# A fitted model's guesses for known or invented materials (not calculations)

ML-r2SCAN shifted to the HSE06 gap gives Ga2SiO5 (P2_1/c) an estimated absorption onset energy minus bandgap of 0.33 eV.

ML-r²SCAN predicts that Ti5Au4Ru (P4/mmm) has an interband ε2 averaged over 800–2500 nm of 37.

ML-r2SCAN+U gives Ca3Te2Si3O12 (P21/c) a Pugh ratio (K/G) of 1.7.

ML-HSE06 predicts that Fe2VO4 (I41/amd) has an optical refractive index of 2.4.